Estimates, from a fitted model

# ML-estimated optical refractive index; ML-estimated forbidden gap [electronvolts]; ML-estimated modulus of rigidity [GPa]
Sc0.11Al0.89N 2.16 5.55 106
KMgLaO3 1.88 5.38 52
Cd₂CoTeO₆ 2.07 2.36 55
Ag2PtO3 3.01 1.00 24.9
Ca₅Sn₂B₄O₉F₈ 1.68 4.61 32.9
Zr₀.₈₇Tb₀.₁₃O₁.₈₉₃ 2.17 5.00 84
AsH4Se3N 2.29 2.09 6.9
Zn(NLi₃)₂Cl₂ 1.93 2.94 37.3
Yb₃Fe₅O₁₂ 2.26 2.17 67